Sn-doped Ta at 450 K by ML-r2SCAN → free energy of segregation to grain boundaries -0.46 eV
Se-doped Ta at 850 K by ML-r2SCAN → free energy of segregation to grain boundaries -1.65 eV